Machine-learning estimates, not calculations

Ta3B2(100) on top of Ti5Se4(110) | surrogate r2SCAN+rVV10 | work of separation: 1.9 J/m²
BaSnF6(01-12) on top of TeO2(100) | surrogate r2SCAN+rVV10 | work of separation: 0.4 J/m²
Nb2Se(100) on top of CuCrO2(1-102) | surrogate r2SCAN+rVV10 (remark: this method failed a lab check: work of separation) | work of separation: 1.3 J/m²
SiS2(100) on top of MgI2(0001) | surrogate r2SCAN+rVV10 | work of separation: 0.1 J/m²
Pt2Te3(0001) on top of TiGa3(101) | surrogate r2SCAN+rVV10 | work of separation: 1.2 J/m²
Fe4N(111) on top of InSb(110) | surrogate r2SCAN+rVV10 (remark: this method failed a lab check: work of separation) | work of separation: 2.2 J/m²
YGe3(010) on top of SrMoO4(101) | surrogate r2SCAN+rVV10 (remark: this method failed a lab check: work of separation) | work of separation: 1 J/m²
Pnma CaH2(100) on P-4m2 HgCdTe2(100) [zincblende (110)] | surrogate r2SCAN+rVV10 | work of separation: 0.7 J/m²
PtCoO2(0001) on top of YB6(111) | surrogate r2SCAN+rVV10 | work of separation: 5.2 J/m²
TaGe2(0001) on top of NiSi2(111) | surrogate r2SCAN+rVV10 | work of separation: 2.3 J/m²
CoAl(110) on top of CoSn(10-10) | surrogate r2SCAN+rVV10 | work of separation: 3.1 J/m²
Rh(111) on top of TiSi2(010) [Fddd] | surrogate r2SCAN+rVV10 | work of separation: 4.6 J/m²